These calculated values have been blurred a little, so none is exact.

With the approximate DFT-HSE06 functional, the binding energy (positive if they attract) (between neutral defects) for B on Ga's site next to C on N's site in wurtzite GaN (P63mc) works out to 0.92 eV.
The short answer is that the approximate DFT-HSE06 binding energy (positive if they attract) (between neutral defects) for Be on C's site next to O on C's site in C (Fd-3m) is 6.6 eV.
With the approximate DFT-HSE06 functional, the binding energy (positive if they attract) (between neutral defects) for a Li–Si defect pair (Li_i–Si_Hf) in monoclinic HfO2 (#14) works out to 2.7 eV.
Note on interstitial F next to interstitial H in monoclinic HfO2 (P21/c) (remark: F_i–H_i can rearrange into a lower defect; the host may rearrange around F_i(0); F_i can rearrange into a lower defect): binding energy (positive if they attract) (between neutral defects) with approximate DFT-HSE06 is 4.89 eV.
As for a N–Se defect pair (N_i–Se_Si) in diamond cubic Si (#227), the binding energy (positive if they attract) (between neutral defects) with approximate DFT-HSE06 comes out at about 1.2 eV.
